Q: What does ML-r2SCAN meta-GGA give for Dy2IrAl6Si4 (R-3m)?
A: The ε″ (interband, 0.75 eV) is 17.

Task: estimate the ML-r2SCAN meta-GGA result for Y5Mg5In5Ru4Rh6 (Cm).
Answer: ε″ (interband, 0.75 eV) 52